Surrogate-model predictions

cubic In2O3, Mo_{In}–H_{i} by surrogate HSE (remark: shallow levels aren't counted) -> (2+/3+) level's depth below the conduction band minimum 0.62 eV
Cu2O (Pn-3m, No. 224), N_{O}–V_{O} by estimated HSE (remark: shallow levels aren't counted) -> (-/0) level's depth below the conduction band minimum 1.33 eV